Surrogate-model predictions

B20 PdGa(100) deposited on orthorhombic phosphorus pentoxide (100) was studied in ML-r²SCAN+rVV10 (remark: this method failed a lab check: work of separation), where its ideal work of separation (W<sub>sep</sub>) equals 0.3 J m-2.
Within ML-r²SCAN+rVV10, P-6m2 ZrTe(10-10) on P63mc KSnAs(10-10) (remark: this method failed a lab check: work of separation) is found to have an ideal work of separation (W<sub>sep</sub>) of 0.5 J m-2.